Estimates, from a fitted model

ML-estimated volume per atom [Å³]
SrCaV2Hg2O8, 14.30
Ca7Sn6, 30.2
NiTe2H8C2N4Cl2, 14.54
Tb1 Ti13, 18.39
Nb3Al1.94Yb0.06 (space group I4/mmm), 17.17
La4Gd2MgO10 (space group P21/c), 14.50
Bi1 Te3, 33.3
RbTl2GeBiSe5, 30.2
MnRh2Se4, 19.61
Al2 Ba4 Cl3 Fe8 Na1 O18 (space group P4_2nm), 15.10
Br2 Cu1 O2 Pb2, 22.2
Cl1 La1 N4 O8, 14.66
Br16 H12 Ir4 K7 O6 Se16 (space group P-1), 23.7
Mg1 O1 Si1, 14.07
Ag6 Br1 F4 N1, 16.57
GdNi2Zn, 16.21